{"compound": "ZnSe(110) (F-43m)/Bi2MgO6(110) (P42/mnm)", "method": "ML-r2SCAN+rVV10 with HSE06 band edges", "electron barrier from Bi2MgO6 into ZnSe [eV]": 2.52}